Estimates, from a fitted model

ML-estimated highest phonon frequency ω_max [cm⁻¹]
barium nickel osmium sulfide Ba₂NiOsS₆ | 395
RbSn₃GeI₃Br₁₂ | 263
rubidium thallium chloride RbTlCl₂ | 123
CsF₀.₉₆I₀.₀₄ (Fm3̄m) | 151
MoO₁.₃S₀.₇ | 690
Nb12Sn4SeS25 | 431
NbAs₂Pd | 275
CaNd2BeO5 | 781
vanadium rhodium selenide VRhSe₄ | 313
intermetallic GdHf₃Ag₃ | 175
Mn(RuO₂)₂ (P4₂/mbc) | 646
NiGe2H12O6F6 | 2741
LuSbO₄ | 781
DySiPd2 | 312
barium rhenium germanide Ba₄Re₃Ge₅ | 279
CrGeS₃ | 439
Lu3V2PO12 | 1001
barium copper fluoride Ba₂Cu₃F₁₀ | 550
Eu₄Co₂SiRu₄O₁₈ | 808
Dy2TiO5 | 794
calcium iron oxide Ca₀.₉₁Fe₀.₀₉O | 455
neodymium praseodymium oxide Nd₅Pr₃O₁₂ | 519
rubidium potassium germanide RbK₂Ge₁₇ | 277
Y0.87Eu0.13H3S3 | 2252
NaY₂CrTe₂O₃ | 578
GaO2 | 867
Rb2MoF6 | 610
TbAg₂GeSe₄ | 265
Co₂H₃O₄ | 3146